Machine-learning estimates for possibly hypothetical materials

[ML-r2SCAN] Sc2SO6 (space group P321), (11-21) surface: surface energy = 1.0 J/m²
[ML-r2SCAN] Ta15Ti2Ge9O5 (space group R-3m), (01-12) slab: surface energy = 1.6 J/m²
[ML-r2SCAN] manganese diantimonide (space group I4/mcm), (001) slab: surface energy = 0.5 J/m²
[ML-r2SCAN] TiMo7Rh12 (space group Cm), (310) slab: surface energy = 2.7 J/m²